Output of a DFT surrogate for possibly hypothetical materials (not simulated directly):

With ML-r2SCAN+rVV10, we obtain for non-crystalline aluminum-boron-nitrogen-oxygen (48 at.% Al, 9 at.% B, 32 at.% N and 11 at.% O, mass density 2.405 g cm⁻³) (remark: a learned potential made the glass) a modulus of elasticity of 218 GPa.